Q: What does ML-HSE06 give for the point defect Cr(Ti) in β-barium orthotitanate (remark: further charges may be stable)?
A: The trap level Et − Ev (-1/0) is 4.31 eV.

Task: estimate the ML-r2SCAN result for AlGa8 [I4/mmm, no. 139].
Answer: Drude plasma frequency 9.91 eV

Task: estimate the ML-r2SCAN+rVV10 result for Na2Ca2US6 [P31m, no. 157] (remark: without LO-TO splitting).
Answer: highest Γ-point phonon frequency 352 1/cm

Q: What does ML-r2SCAN+rVV10 give for melt-quenched amorphous C70Ta24B6 (ρ = 2.656 g/cm³) (remark: a learned potential made the glass)?
A: The energy of formation is 0.25 eV/atom.